Learned estimates of DFT results for possibly hypothetical materials (not simulated directly)

ML-DFT (r2SCAN) run on AgCuS (space group P1), (011) surface finished: filled surface states above valence top = 0.187 eV
ML-r2SCAN+rVV10 and r2SCAN run on Cu1 La3 P1 Se7 (space group P63) finished: hole polaron mass = 1.67 m_e
ML-DFT (r2SCAN) run on ordered K0.5Na0.5ThNiS3 (space group P-1) finished: birefringence = 0.565
ML-DFT (r2SCAN) run on Ba1 H6 Rb1 Rh1 (space group F-43m) finished: r2SCAN gap without the coupling = 3.22 eV